{"compound": "ErGaO3", "space_group": "R-3c", "method": "ML-HSE06 hybrid DFT", "high-frequency dielectric constant": 4.0}
{"compound": "ThMn12-type YCo₁₂", "method": "ML-r2SCAN meta-GGA", "plasma frequency ωp [eV]": 4.2}
{"compound": "AlWOx glass (Al:W = 58:42)", "method": "ML-r2SCAN with HSE06's shift", "remark": "a learned potential made the glass; this method failed a lab check", "predicted Eg (Tauc) [eV]": 4.3}
{"compound": "SrZr0.75Hf0.25O3/K0.5Na0.5TaO3 on BaZrO3(001)", "method": "an ML model of a dielectric-dependent hybrid with spin–orbit coupling", "remark": "this method failed a lab check", "ΔEc (K₀.₅Na₀.₅TaO₃ relative to SrZr₀.₇₅Hf₀.₂₅O₃) [eV]": -1.9}
{"compound": "double-layer La₂PI₂", "method": "ML-r2SCAN+rVV10", "remark": "this method failed a lab check", "ideal work of separation [J/m^2]": 0.21}
{"compound": "CsAl₇O₂N₆", "space_group": "I-4m2, No. 119", "method": "ML-r2SCAN meta-GGA", "high-frequency dielectric constant": 3.8}
{"compound": "Zn₃CrN₄", "space_group": "P-43m, No. 215", "method": "ML-HSE06 hybrid DFT", "predicted bandgap [eV]": 2.0}
{"compound": "Ag–In–Ge–Se glass (37 at.% Ag, 15 at.% In, 39 at.% Ge and 9 at.% Se)", "method": "ML-r2SCAN+rVV10", "remark": "a learned potential made the glass", "ρ [g/cm^3]": 7.1}
{"compound": "C₁₅H₂₀N₂O₃", "space_group": "Cc, No. 9", "method": "ML-r2SCAN+rVV10, quasi-harmonic to first order", "r2SCAN-calculated average linear thermal expansivity at T = 300 K [×10⁻⁶ K⁻¹]": 23}
{"compound": "In0.125Al0.875As/In0.3125Al0.6875As0.375P0.625 on InP(001)", "method": "ML-HSE06 with spin–orbit coupling", "remark": "this method failed a lab check", "ΔEc (In₀.₃₁₂₅Al₀.₆₈₇₅As₀.₃₇₅P₀.₆₂₅ relative to In₀.₁₂₅Al₀.₈₇₅As) [eV]": -0.1}
{"compound": "WPd6Ga", "space_group": "P4/mmm", "method": "ML-r2SCAN meta-GGA", "formation energy per atom [eV/atom]": -0.2}
{"compound": "Al0.6875Ga0.3125N/In0.125Al0.75Ga0.125N on AlN(0001)", "method": "ML-HSE06 with spin–orbit coupling", "remark": "this method failed a lab check", "ΔEc (In₀.₁₂₅Al₀.₇₅Ga₀.₁₂₅N relative to Al₀.₆₈₇₅Ga₀.₃₁₂₅N) [eV]": -0.5}
{"compound": "Be₁₀Si₃O₁₆", "space_group": "P-4, No. 81", "method": "ML-r2SCAN+rVV10, without spin-orbit coupling, averaged at 300 K, over all directions", "mean hole effective mass mh* [mₑ]": 4}
{"compound": "Bi₂Cu₂O₅", "space_group": "Ibam, No. 72", "system": "Cu vacancy (Va_Cu) diffusion, ion charge: 1, path: the easiest", "method": "ML-HSE06 on a learned potential's paths", "activation energy for migration [eV]": 1.4}
{"compound": "La₄SbO₄Cl", "space_group": "Cmmm, No. 65", "system": "Va_O defect", "method": "ML-HSE06 hybrid DFT", "remark": "further charges may be stable", "trap level Et − Ev (0/−1) [eV]": 1.4}
{"compound": "ordered Ga₁.₅Al₀.₅O₃", "space_group": "C2, No. 5", "system": "(10-1) surface plane", "method": "ML-r2SCAN meta-GGA", "ionization potential [eV]": 7.2}
{"compound": "ordered MgTe₀.₈₇₅Se₀.₁₂₅", "space_group": "F-43m, No. 216", "system": "Seᵢ diffusion, path: the easiest", "method": "ML-r2SCAN+rVV10 on a learned potential's paths", "activation energy for migration [eV]": 0.6}
{"compound": "film of orthorhombic SnS(100) on cubic Mg₂Sn(111)", "method": "ML-r2SCAN+rVV10 with HSE06 band edges", "ΔEv (SnS relative to Mg₂Sn) [eV]": -1.3}
{"compound": "Al3Ag3W2S14", "space_group": "Pnma", "system": "(101) surface, from the bulk band edges", "method": "ML-r2SCAN meta-GGA", "ionization potential [eV]": 5.6}
{"compound": "Sc₃Ag₉Zn₂", "space_group": "Immm, No. 71", "system": "(112) surface plane", "method": "ML-r2SCAN meta-GGA", "vacuum work function [eV]": 4.0}
{"compound": "CoPd₂Pt₅", "space_group": "Fmmm, No. 69", "method": "ML-r2SCAN meta-GGA", "bulk elastic modulus [GPa]": 232}
{"compound": "SrMg₉Pd₃", "space_group": "C2/m, No. 12", "system": "(312) surface plane", "method": "ML-RPBE", "E_ads(N) from RPBE [eV]": -0.5}
{"compound": "CdTi2O5", "space_group": "Pnma", "method": "ML-r2SCAN+U", "predicted bandgap [eV]": 3.3}
{"compound": "magnesium zirconium oxide glass (Zr/(Mg+Zr) = 0.13)", "method": "ML-r2SCAN+rVV10", "remark": "a learned potential made the glass", "ρ [g/cm^3]": 3.4}